Estimated by a model fitted to DFT

crystal, theory, remark, result
Hf3AlN (001)/Hf3Ge2 (110) interface, ML-predicted r²SCAN+rVV10, -, work per unit area to separate the interface into two free surfaces 3.37 J m⁻²
PrHg (111)/SrF2 (111) interface, ML-predicted r²SCAN+rVV10, this method failed a lab check: work of separation, work per unit area to separate the interface into two free surfaces 0.58 J m⁻²
LaBO3 (101)/Ba2BiSbO6 (11-20) interface, ML-predicted r²SCAN+rVV10, -, work per unit area to separate the interface into two free surfaces 0.84 J m⁻²
SrN2O6 (100)/Cu2ZnSnS4 (001) interface, ML-predicted r²SCAN+rVV10, -, work per unit area to separate the interface into two free surfaces 0.46 J m⁻²
NdCd (110)/Ta2C (0001) interface, ML-predicted r²SCAN+rVV10, -, work per unit area to separate the interface into two free surfaces 3.1 J m⁻²
Ce(001) on GaPO4(01−12) (berlinite structure), ML-predicted r²SCAN+rVV10, this method failed a lab check: a work of adhesion's change between two substrates, reversible work per unit area to separate the interface into two free surfaces 2.29 J m⁻²
Ge2ON2 (110)/K3P (0001) interface, ML-predicted r²SCAN+rVV10, -, work per unit area to separate the interface into two free surfaces 1.69 J m⁻²
ZrRu (100)/Ag2BaGeS4 (001) interface, ML-predicted r²SCAN+rVV10, this method failed a lab check: work of separation, work per unit area to separate the interface into two free surfaces 2.53 J m⁻²
Ti3AlC2 (0001)/PtSn2 (111) interface, ML-predicted r²SCAN+rVV10, -, work per unit area to separate the interface into two free surfaces 2.85 J m⁻²
BiOCl (001)/CaMg2Sb2 (0001) interface, ML-predicted r²SCAN+rVV10, -, work per unit area to separate the interface into two free surfaces 0.48 J m⁻²
Ti3AlC (100)/AlB2-type YSi2 (11-20) interface, ML-predicted r²SCAN+rVV10, -, work per unit area to separate the interface into two free surfaces 2.8 J m⁻²
HfW2 (110)/HfB2 (0001) interface, ML-predicted r²SCAN+rVV10, -, work per unit area to separate the interface into two free surfaces 5.97 J m⁻²
TaSi2 (0001)/Bi2Se3 (0001) interface, ML-predicted r²SCAN+rVV10, this method failed a lab check: work of separation, work per unit area to separate the interface into two free surfaces 0.87 J m⁻²
LaSe (100)/TmOI (001) interface, ML-predicted r²SCAN+rVV10, this method failed a lab check: work of separation, work per unit area to separate the interface into two free surfaces 0.67 J m⁻²
Pt (111) on NiSi2 (110), ML-predicted r²SCAN+rVV10, "this method has passed no lab check, and failed one on pairs that react", reversible work per unit area to separate the interface into two free surfaces 4.19 J m⁻²
MgV2O6 (001)/MnF2 (100) interface, ML-predicted r²SCAN+rVV10, -, work per unit area to separate the interface into two free surfaces 0.72 J m⁻²
BaHI (001)/KO (010) interface, ML-predicted r²SCAN+rVV10, -, work per unit area to separate the interface into two free surfaces 0.25 J m⁻²
I41/a HfGeO4(001) on Fm-3m ThO2(111), ML-predicted r²SCAN+rVV10, -, work per unit area to separate the interface into two free surfaces 1.76 J m⁻²
Fm-3m NiSi2(110) on I41/amd HfSiO4(101), ML-predicted r²SCAN+rVV10, this method failed a lab check: work of separation, work per unit area to separate the interface into two free surfaces 0.86 J m⁻²
Li (110) on TiN (110), ML-predicted r²SCAN+rVV10, "this method has passed no lab check, and failed one on pairs that react", reversible work per unit area to separate the interface into two free surfaces 2.37 J m⁻²
TaIr3 (100)/As2Te3 (001) interface, ML-predicted r²SCAN+rVV10, this method failed a lab check: work of separation, work per unit area to separate the interface into two free surfaces 3.29 J m⁻²
P4/mmm FePt(001) on I222 Ag2BaSnS4(010), ML-predicted r²SCAN+rVV10, this method failed a lab check: work of separation, work per unit area to separate the interface into two free surfaces 2.39 J m⁻²
tetragonal ZrO2 (101)/hexagonal ZnS (10-10) interface, ML-predicted r²SCAN+rVV10, -, work per unit area to separate the interface into two free surfaces 0.94 J m⁻²
PdGa (111)/RhSi (111) interface, ML-predicted r²SCAN+rVV10, -, work per unit area to separate the interface into two free surfaces 3.87 J m⁻²
PtSn2 (111)/Pt (111) interface, ML-predicted r²SCAN+rVV10, -, work per unit area to separate the interface into two free surfaces 2.64 J m⁻²
Cr (110) on Nb-terminated NbB2 (0001), ML-predicted r²SCAN+rVV10, "this method has passed no lab check, and failed one on pairs that react", reversible work per unit area to separate the interface into two free surfaces 4.81 J m⁻²
YPt3 (100)/CoGa (111) interface, ML-predicted r²SCAN+rVV10, -, work per unit area to separate the interface into two free surfaces 4.07 J m⁻²
Fm-3m LaMg3(110) on Fm-3m YN(100), ML-predicted r²SCAN+rVV10, this method failed a lab check: work of separation, work per unit area to separate the interface into two free surfaces 1.18 J m⁻²
ZrTe3 (001)/TaRu (111) interface, ML-predicted r²SCAN+rVV10, -, work per unit area to separate the interface into two free surfaces 2.12 J m⁻²
B (11-20)/Ca2SiO4 (100) interface, ML-predicted r²SCAN+rVV10, -, work per unit area to separate the interface into two free surfaces 2.92 J m⁻²
LaSe (100)/Al (100) interface, ML-predicted r²SCAN+rVV10, -, work per unit area to separate the interface into two free surfaces 1.32 J m⁻²
AgMg (110) on N-terminated tungsten carbide-structured TaN (10−12), ML-predicted r²SCAN+rVV10, "this method has passed no lab check, and failed one on pairs that react", reversible work per unit area to separate the interface into two free surfaces 2.15 J m⁻²